Crystal & Method & Remark & Unrelaxed work of separation [J m⁻²] \\
\hline
Sb3Ta on amorphous ZrO2 & ML-DFT-r2SCAN & a learned potential made the glass & 0.37 \\
crystalline AgTi on amorphous alumina & ML-DFT-r2SCAN & a learned potential made the glass & 2.37 \\
crystalline Hf$_{3}$YN$_{4}$ on amorphous hafnium oxide, interfacial oxygen 7 nm⁻² & ML-DFT-r2SCAN & a learned potential made the glass & 4.96 \\
crystalline VW on amorphous HfO2 & ML-DFT-r2SCAN & a learned potential made the glass & 3.23 \\
Ir$_{3}$Y on amorphous zirconia & ML-DFT-r2SCAN & a learned potential made the glass & 3.19 \\
crystalline HfAlC2 on amorphous ZrO2 with 2 O/nm² between them & ML-DFT-r2SCAN & a learned potential made the glass & 4.18 \\
crystalline Pt3Ir on amorphous HfO2 with 2 O/nm² between them & ML-DFT-r2SCAN & a learned potential made the glass & 1.81 \\
BaCo on amorphous alumina & ML-DFT-r2SCAN & a learned potential made the glass & 1.94 \\
crystalline Pd$_{3}$Ir on amorphous alumina & ML-DFT-r2SCAN & a learned potential made the glass & 1.11 \\
crystalline MoTaN$_{2}$ on amorphous alumina & ML-DFT-r2SCAN & a learned potential made the glass & 1.25 \\
crystalline VAlPd2/a-HfO2 & ML-DFT-r2SCAN & a learned potential made the glass & 2.24 \\
niobium trialuminide on amorphous alumina & ML-DFT-r2SCAN & a learned potential made the glass & 1.51 \\